Estimates, from a fitted model

# ML-estimated bandgap [eV]; ML-estimated bulk modulus K [GPa]; ML-estimated thermal conductivity [W/(cm K)]; ML-estimated volume per atom [Å³ per atom]; ML-estimated Debye temperature [K]
NaAlS₂, 4.3 34.1 0.032 22.0 315
SrLaAgSe3, 2.3 48.1 0.011 26.8 217
Y₉Al₃Sb₂O₂₃, 5.1 149 0.021 12.97 517
OHg3, 1.1 35.6 0.018 20.9 99.0
Ga₁.₉₇In₀.₀₃Se₃, 2.2 44.7 0.018 24.7 239
CaCl1.5Br0.5, 7.1 23.3 0.020 29.1 229
CuGa₀.₁Al₀.₉Se₂ (I4̄2d), 2.5 74 0.026 21.6 276
Ag₃OBr₀.₃I₀.₇, 1.2 51 0.0035 20.5 142
K₂NaInI₆, 2.3 12.1 0.0040 41.4 112
Ba₂V₄(TiO₆)₃, 2.3 66 0.023 14.23 414
Lu₀.₅₁Ho₀.₄₉VO₄, 3.7 139 0.065 13.08 409
Tl₃SbCl₆, 3.1 18.2 0.0033 30.2 127
Si₄Sb₄Se (P1), 1.0 40.0 0.031 26.5 246
TaMnO3, 2.6 180 0.043 11.44 414
In₀.₁₃Ga₁.₈₇HgSe₄, 1.9 39.9 0.012 25.4 204
K₂NiC₂, 1.9 33.3 0.031 22.3 267